Estimated by a model fitted to DFT

m-hafnium dioxide, W substitutional on Hf complexed with an As substitutional on Hf; ML-estimated HSE06 hybrid DFT; binding energy (positive if they attract) (As_Hf(+1) + W_Hf(+2) → As_Hf–W_Hf(+3)) 0.1 eV
4H-silicon carbide (P63mc, #186), C-vacancy-assisted migration of C-site Cd, q=-4; surrogate HSE06 hybrid DFT; migration barrier 4.27 eV